Estimated by a model fitted to DFT

## scandium(0001)/ζ-Fe2N-type divanadium carbide (110) interface
ML-predicted r2SCAN+rVV10 results
remark: this method has passed no lab check, and failed one on pairs that react
work of separation: 3.61 J/m²

## molybdenum monocarbide (10$\bar{1}$0)/LaPd$_3$(110) stack
ML-predicted r2SCAN+rVV10 results
work of separation: 3.62 J/m²

## LiTl(100)/zinc metasilicate (110) stack
ML-predicted r2SCAN+rVV10 results
remark: this method failed a lab check: work of separation
work of separation: 1.62 J/m²

## C2/c Ta6S(001) on Cmcm BaCu4S3(010)
ML-predicted r2SCAN+rVV10 results
remark: this method failed a lab check: work of separation
work of separation: 2.18 J/m²

## PtCoO$_2$(01$\bar{1}$2)/AgLaOS(001) stack
ML-predicted r2SCAN+rVV10 results
remark: this method failed a lab check: work of separation
work of separation: 1.13 J/m²

## cobalt(0001)/rock salt-type vanadium nitride (110) interface
ML-predicted r2SCAN+rVV10 results
remark: this method has passed no lab check, and failed one on pairs that react
work of separation: 3.73 J/m²

## P6/mmm TaB2(10-12) on P4/nmm ZrS(001)
ML-predicted r2SCAN+rVV10 results
work of separation: 2.04 J/m²

## cubic lanthanum(111)/AgCu$_2$PS$_4$(010) stack
ML-predicted r2SCAN+rVV10 results
remark: this method failed a lab check: work of separation
work of separation: 3.13 J/m²

## F-43m NbRuSb(100) on Cmce Ba2PdF6(100)
ML-predicted r2SCAN+rVV10 results
work of separation: 1.39 J/m²

## hexagonal carbon(0001)/sodium peroxide (10$\bar{1}$0) stack
ML-predicted r2SCAN+rVV10 results
remark: this method failed a lab check: work of separation
work of separation: 0.43 J/m²

## P6/mmm AlB2(10-11) on P21/m TiS3(001)
ML-predicted r2SCAN+rVV10 results
remark: this method failed a lab check: work of separation
work of separation: 0.9 J/m²

## P63/mmc Ti2AlN(0001) on I4/mmm Na3PaF8(110)
ML-predicted r2SCAN+rVV10 results
remark: this method failed a lab check: work of separation
work of separation: 1.39 J/m²